Machine-learning estimates, not calculations

At the surrogate HSE06 level, Se substituting for O paired with the S_O substitutional defect at nearest-neighbour distance in monoclinic ZrO2 shows a fixed-charge binding energy (q = -1) of 0.44 eV.
At the ML-HSE06 level, the C_O-W_Hf pair in polar orthorhombic HfO2 shows a charge-conserving binding energy for C_O(+4) + W_Hf(+2) → C_O–W_Hf(+6) of -0.06 eV.
At the ML-HSE06 level, a lithium interstitial beside yttrium on the zinc site in cubic ZnTe (remark: shallow levels aren't counted) shows a E_C − ε(+2/0) of 0.49 eV.
According to ML-HSE06, C on N's site next to interstitial Cu in cubic BN (remark: shallow levels aren't counted) has a transition level above valence band (+1/0) of 2.13 eV.
At the ML-estimated HSE06 level, substitutional Ta on the Al site and an extra Mn atom between lattice sites on neighbouring sites in wurtzite AlN shows a binding energy in the neutral charge state of 1.17 eV.
According to estimated HSE06, Zn on the Sn sublattice directly beside substitutional Ca on the Sn site in rutile SnO2 (remark: shallow levels aren't counted) has a location of ε(-2/-3) above the valence band edge of 2.07 eV.
According to ML-predicted HSE06, N at an O site next to Ti on the Zn site in wurtzite ZnO (space group P63mc) has an association energy for N_O(-1) + Ti_Zn(+2) → N_O–Ti_Zn(+1) of 1.71 eV.
According to ML-HSE06, Cl on O's site next to interstitial N in alpha-Al2O3 (space group R-3c) (remark: shallow levels aren't counted) has a E(+2/+1) − E_VBM of 2.52 eV.
At the surrogate HSE06 level, beryllium in place of one carbon atom next to gallium in place of one silicon atom in 4H-SiC shows a binding energy (attraction positive) for Be_C(-1) + Ga_Si(-1) → Be_C–Ga_Si(-2) of -0.24 eV.
According to ML-predicted HSE06, a Zr vacancy beside a La_Zr substitution in Hf0.5Zr0.5O2 in hafnia's polar orthorhombic form, with Hf and Zr in alternate (001) planes has a binding energy with the Fermi level at mid-gap of -0.14 eV.
At the ML-predicted HSE06 level, the S_O-Y_Si complex in α-quartz SiO2 shows a binding energy evaluated at the conduction band's bottom of 0.52 eV.
According to ML-HSE06, the 0 state of Be interstitial in diamond has a hopping barrier for long-range diffusion of 1.62 eV.
According to ML-estimated HSE06, a nearest-neighbor pair of interstitial fluorine and indium replacing a germanium atom in rutile GeO2 has a reaction energy gain for In_Ge(-1) + F_i(-1) → In_Ge–F_i(-2) of -0.09 eV.
At the surrogate r2SCAN level, the Ag_Ga–V_Ga complex [-4] in Ga2O3 (β-phase) shows a migration barrier of 1.89 eV.
At the ML-predicted HSE06 level, the Ca_Ga-Sr_Ga complex in zinc-blende GaAs shows a fixed-charge binding energy for Ca_Ga(-1) + Sr_Ga(-1) → Ca_Ga–Sr_Ga(-2) of -0.29 eV.
According to ML-predicted HSE06, the nearest-neighbour configuration of Zn on the Sc sublattice and Mg occupying one Sc site in cubic Sc2O3 (space group Ia-3) has a binding energy (positive if they attract) (Mg_Sc(-1) + Zn_Sc(-1) → Mg_Sc–Zn_Sc(-2)) of -0.14 eV.
At the ML-HSE06 level, the Ga_In-La_Zn pair in InGaZnO4 (space group P2/m) (an ordered alloy) shows a E_B (neutral) of 0.16 eV.
At the ML-estimated HSE06 level, the Na_Ga-Sb_Ga complex in CuAu-type InGaAs2 (an ordered alloy) shows a complex binding energy, Na_Ga(-2) + Sb_Ga(+2) → Na_Ga–Sb_Ga(0) of 0.99 eV.
At the surrogate HSE06 level, the Ca_Y-Cd_Y pair in cubic Y2O3 (space group Ia-3) (remark: shallow levels aren't counted) shows an energy of the +1/0 transition above the valence band top of 0.62 eV.
According to estimated HSE06, a complex of Ge at a Ga site and Y at a Ga site in α-GaN has an energy released by the reaction Ge_Ga(+1) + Y_Ga(0) → Ge_Ga–Y_Ga(+1) of 0.06 eV.
At the surrogate HSE06 level, Ta on the Ga sublattice in the first coordination shell of substitutional Sc on the Ga site in zinc-blende GaSb shows a pair binding energy at total charge 0 of 0.05 eV.
At the surrogate HSE06 level, a complex of a F_i interstitial and an O_i interstitial in 2H-WSe2 shows a complex binding energy for total charge 0 of 0.36 eV.
According to estimated r2SCAN, interstitial Re diffusion in CdTe (space group F-43m) (zinc-blende, charge 0) has an energy barrier for diffusion (excluding formation) of 0.67 eV.
At the ML-predicted HSE06 level, an interstitial Cl atom with one Br atom in place of a host O atom as its nearest neighbour in wurtzite BeO (remark: shallow levels aren't counted) shows a location of ε(0/-2) above the valence band edge of 8.16 eV.
According to estimated HSE06, the Sr_Sn-Cr_i pair in litharge-type SnO has a binding energy when E_F lies at mid-gap of 0.18 eV.
According to ML-estimated HSE06, C on S's site next to N on S's site in zinc-blende ZnS (remark: shallow levels aren't counted) has a -2/-3 thermodynamic level (from VBM) of 2.14 eV.
According to estimated HSE06, an As_Ti substitution paired with Ga at a Ti site in anatase TiO2 (remark: shallow levels aren't counted) has a transition level above valence band (+2/+1) of 0.61 eV.
According to surrogate HSE06, Be in place of one Si atom next to La substituting for Si in β-Si3N4 (space group P63/m) (remark: shallow levels aren't counted) has a -2/-3 charge-state transition energy above the VBM of 3.03 eV.
According to surrogate HSE06, Zn on La's site next to interstitial Fe in rhombohedral LaAlO3 (remark: shallow levels aren't counted) has a position of the -1/-2 level above the VBM of 4.95 eV.
At the surrogate HSE06 level, a F_i interstitial next to a Ni interstitial in HfSiO4 (space group I41/amd) (remark: shallow levels aren't counted) shows a (+2/+1) level measured from the valence band maximum of 1.35 eV.
According to ML-HSE06, the nearest-neighbour pair of interstitial H and a single Si interstitial in SiGe, ordered as zinc blende (the real alloy is random) (remark: shallow levels aren't counted) has a 0/-1 charge-state transition energy above the VBM of 0.94 eV.
According to ML-estimated r2SCAN, Na(In) diffusing via V(In) [-5] in In2O3 (bixbyite) has a migration barrier of 1.93 eV.